ML-r²SCAN gives CaAgAu (Imm2) an Im ε_inter at ħω = 2 eV of 15.0. ML-r²SCAN predicts that the Cr-Ga compound Cr8Ga (Fmmm, #69) has an Im ε_inter at ħω = 2 eV of 22.7. ML-r²SCAN gives CaYIrGe2 (C2/m) an Im ε_inter at ħω = 2 eV of 13.9. ML-r²SCAN gives lanthanum gallium iridium germanide (LaGaIrGe2) (I-4m2, #119) an Im ε_inter at ħω = 2 eV of 22.4.